Estimates, from a fitted model

# ML-estimated thermal conductivity [W/(m K)]; ML-estimated bulk modulus B [GPa]
SrCoAs: 2.76, 67
Zn2Sn: 51, 57
Sr0.96Ca0.04TiO3: 7.8, 171
Ca2.958Mn0.003Fe0.097V0.002Al1.94Si3O12: 7.1, 168
Rb2In3AgO6: 2.90, 100
Eu5Mn2Ge6: 1.45, 56
BaIn2SnSe6: 0.52, 30.9
Zr1.12Ir0.98Bi0.198Sb0.702: 5.9, 156
Si0.96Sn0.04: 36.1, 91
BaIn2GeSe6: 0.54, 34.1
EuCu2Te2: 1.35, 46.8
In6Sb4Se15: 0.68, 29.2
CuP3: 6.4, 80
barium thioaluminate (BaAl2S4): 1.95, 37.6
Hg0.7Mg0.3Se: 0.75, 48.7
Mg0.999Tm0.001WO4: 4.41, 155